Rough figures, taken from calculations and perturbed at random.

The segregation energy E_seg from the bulk obtained with approximate HSE06 + spin-orbit coupling for As substituting for Ge in plane 1 at the interface of amorphous Ti₀.₃₃(Si,Ge)0.67 on Si₀.₅Ge₀.₅ (site 4, with 2 Ti, 2 Ge and 1 Si neighbors, sample 2) is about -1.04 eV.
The entry for the Mo Σ11(332) grain boundary substitutionally co-doped with O (loose site) and S (tight site) records the approximate r2SCAN (VASP, on a learned potential's structure, cutoff ev: 450, mesh ang: 32, semicore: True) mean segregation energy ΔE_seg per point defect as about -1.8 eV.
Entry for a Σ27(115) grain boundary in Rh with Cl in hole 1 and O in hole 3 and Si for its tight atom: approximate r2SCAN (Ansatz, on a learned potential's structure, coarse mesh) mean segregation energy ΔE_seg per point defect = about -1.26 eV.
System: interstitial Ti diffusion in yttrium oxyfluoride (R3̄m, rhombohedral, +4 charge state) (remark: r2SCAN's barrier changed by +0.55 eV from the smaller supercell to the larger, so it may not be converged in the cell's size; In r2SCAN a form with the displaced host atom further from the guest, or the host further rearranged, lies up to 0.8 eV below the lowest compact form; In r2SCAN the search met a form with two or more host atoms on other elements' sites, 3.5 eV under the path's top; The r2SCAN search in 96 sites also met a path whose top is at only about 2.0 eV); functional: approximate hybrid DFT (HSE06); migration energy barrier Em parallel to the (0 0 1) plane: 2.26 eV.
We report the approximate DFT (r2SCAN) mean segregation energy ΔE_seg per point defect for the O-doped Mo Σ11(332) grain boundary (substitution at the loose site) as -0.80 eV.
According to approximate HSE06 + spin-orbit coupling, the Ec(second layer) - Ec(first layer) for the junction between InGaAs (In fraction 0.9375) and InGaSb (In fraction 0.125) on Al₀.₉₃₇₅Ga₀.₀₆₂₅Sb(110) equals about 0.91 eV.
The metastable E(2-/3-) - E_VBM that approximate DFT (r2SCAN) assigns to a defect pair of a vacancy on the Ga sublattice and a Zn antisite on the Ga site in IGZO (P2/m, ordered alloy structure) is 1.1 eV.
What does approximate hybrid DFT (HSE06) give for the acceptor ionization energy (0/-) of a defect pair of a vacancy on the O sublattice and a vacancy on the Al sublattice in theta-alumina (C2/m)? about 1.85 eV.
Approximate DFT (r2SCAN) predicts the E(dopant in AlAs) − E(dopant in GaAs) for the Sc-for-Al or Sc-for-Ga substitution at the heterointerface of AlAs on (001)-oriented GaAs (at a coverage of 1.56 × 10¹⁴ atoms cm⁻²) to be -0.08 eV.
The approximate r2SCAN+rVV10 result for the interface separation energy of I-42d SiO2(101) on R-3c Fe2O3(0001) is about 1.27 J/m^2.
Result for a defect pair of Ga-site Mg and Ga-site In in α-gallium nitride, approximate hybrid DFT (HSE06) level, E_bind for Fermi level at the conduction band minimum (positive means attraction): -0.18 eV.
Going by approximate hybrid DFT (HSE06), the metastable E_CBM - E(0/-) for Ge on Si's site next to P on Si's site in β-Si3N4 (P63/m) should be 2.7 eV.
The approximate PBE0 data give the E_bind for (Be(Ga)–Si(Ga))• formed from Be(Ga)× + Si(Ga)• (positive means attraction) for a defect pair of Ga-site Si and Ga-site Be in beta-gallium oxide as -0.37 eV.
